Predictions of a model fitted to DFT.

With ML-DFT-r2SCAN, we obtain for YCa2Cu2 (space group P4/mbm) an interband ε2 (0.75 eV) of 50.1. Calculations on monoclinic CoCaTeO₆ (space group Pc) with ML-r2SCAN+U and HSE06 yield a strongest infrared line's intensity of 1172 km/mol. Calculations on tetragonal Pd₄CuGa₃Sr (space group I4̄2m) with ML-DFT-r2SCAN yield an elastic constant (C12) of 77 GPa. Calculations on tetragonal GdYO₂S (space group P4mm) with ML-DFT-r2SCAN yield a vibrational free energy (600 K) of -90 meV/atom.